These calculated values have been blurred a little, so none is exact

formula & symmetry & case & method & remark & result \\
\hline
monoclinic HfO2 & - & Al_Hf-V_O pair & approximate HSE06 & at or just beyond a band edge in HSE06 & transition level above valence band (-2/-3) 5.43 eV \\
monoclinic ZrO2 & - & Cl on O's site next to Mg on Zr's site & approximate HSE06 & the host may rearrange around Cl_O–Mg_Zr(+1) & position of the +1/-1 level above the VBM 1.21 eV \\
θ-Al2O3 & - & V_Al-V_O pair & approximate HSE06 & - & thermodynamic charge transition level (+1/0) from the valence band 1.13 eV \\
4H-SiC & P63mc & Be_Si-Be_Si pair & approximate HSE06 & Be_Si–Be_Si(0) may not be converged; Be_Si–Be_Si can rearrange into a lower defect & ε(0/-1) above the valence band maximum 0.23 eV \\
hexagonal La2O3 & - & Hf on La's site next to Y on La's site & approximate HSE06 & - & +1/0 ionization level above the VBM 4.78 eV \\
InGaZnO4 & P2/m & vacant O site beside Hf at an In site, an ordered alloy & approximate HSE06 & - & +3/+1 thermodynamic level (from VBM) 2.22 eV \\
wurtzite AlN & - & single N vacancy adjacent to an empty Al lattice site & approximate HSE06 & - & ε(-1/-2) referenced to the valence band edge 2.81 eV \\
Si2N2O & Cmc21 & N monovacancy and C occupying one N site side by side & approximate HSE06 & C_N–v_N can rearrange into a lower defect & location of ε(-1/-2) above the valence band edge 4.59 eV \\